# Properties predicted by machine learning for materials that may not exist

1. Im-3m Ta(110) on a P6_3/mmc AgAlO2(10-10) substrate: ML-r²SCAN+rVV10 with HSE06 band edges (remark: this method failed a lab check) n-type SBH 0.79 eV